Properties predicted by machine learning for known or invented materials (not simulated directly):

ML-DFT (r2SCAN) gives monoclinic Rh₃MoV₃MnO₁₆(010) (C2/m, #12) (from the bulk band edges) an ionization energy of 5.92 eV.
ML-hybrid DFT (HSE06) predicts that orthorhombic O₃SbAs(001) (Pnma, #62) (from the bulk band edges) has an ionization energy of 6.04 eV.
ML-hybrid DFT (HSE06) gives monoclinic CaSeO₄(010) (C2/c, #15) (from the bulk band edges) an ionization energy of 9.08 eV.
ML-DFT (r2SCAN) gives trigonal ordered Ba₀.₅Sr₀.₅ZnOTe(101̄0) (P3m1, #156) (from the bulk band edges) an ionization energy of 4.67 eV.
ML-hybrid DFT (HSE06) predicts that monoclinic Mn₃K₂O₄(001) (C2/c, #15) (from the bulk band edges) has an ionization energy of 3.15 eV.
ML-hybrid DFT (HSE06) predicts that the (11-26) surface of YCl3 (R-3c) (from the bulk band edges) has an ionization energy of 9.38 eV.
ML-DFT (r2SCAN) gives orthorhombic CeCa₂O₄(100) (Pbam, #55) (from the bulk band edges) an ionization energy of 5.50 eV.
ML-hybrid DFT (HSE06) gives the (110) surface of MgTa2O6 (P42/mnm) (from the bulk band edges) an ionization energy of 8.63 eV.
ML-hybrid DFT (HSE06) gives the (01-12) surface of Sr3Ga3NbSi2O14 (P321) (from the bulk band edges) an ionization energy of 7.98 eV.
ML-hybrid DFT (HSE06) gives cubic MnNi₆O₈(110) (Fm3̄m, #225) (from the bulk band edges) an ionization energy of 6.57 eV.
ML-r²SCAN+rVV10 predicts that orthorhombic ordered Mg₀.₄Cd₀.₂Zn₀.₄S(001) (Imm2, #44) (from the bulk band edges) has an ionization energy of 6.42 eV.
ML-hybrid DFT (HSE06) gives the (010) surface of O2HgSiNi3Se (Cm) (from the bulk band edges) an ionization energy of 5.77 eV.
ML-hybrid DFT (HSE06) gives tetragonal AgMgF₄(001) (I4/mcm, #140) (from the bulk band edges) an ionization energy of 9.32 eV.
ML-DFT (r2SCAN) gives orthorhombic AuRaClF₇(021) (C222, #21) (from the bulk band edges) an ionization energy of 8.26 eV.
ML-hybrid DFT (HSE06) gives orthorhombic Rb₅OBrCl₂(110) (Immm, #71) (from the bulk band edges) an ionization energy of 2.72 eV.
ML-hybrid DFT (HSE06) predicts that orthorhombic Zn₂GeO₅(011) (Imm2, #44) (from the bulk band edges) has an ionization energy of 7.93 eV.